Estimates, from a fitted model

For each compound: ML-estimated Poisson's ratio; ML-estimated formation enthalpy [eV/atom]
VBTi [Im-3m] is 0.22 -0.64
Pt₂HoGeN is 0.35 -0.88
LaAlIr4 [P6/mmm] is 0.34 -0.61
SrSi₃GeO₉ is 0.29 -2.97
TmCo₁₂Sn₆ is 0.30 -0.16
SnP₂H₄O₉ [P2₁/c] is 0.25 -1.87
YRbF₄ is 0.30 -3.99
Co₂O₃ is 0.28 -1.27
ErF₆Si₆ is 0.26 -2.02
Li₃N₂Nb₂O₃ is 0.24 -2.07
B3Tl is 0.26 0.20
CoLa is 0.37 -0.09
V₃Ti₂AsC₄ is 0.23 -0.75
N₂Se₃ is 0.29 0.44
Mn2V3C4N is 0.26 -0.45
Cs0.06Rb0.94 is 0.35 -0.01
Fe₈Ge₃H₆O₁₇ is 0.31 -1.53
Mo₀.₉₂Ta₀.₀₈ [Im-3m] is 0.30 -0.05
Ag₂S₀.₉₉Se₀.₀₁ [P2₁/c] is 0.42 -0.11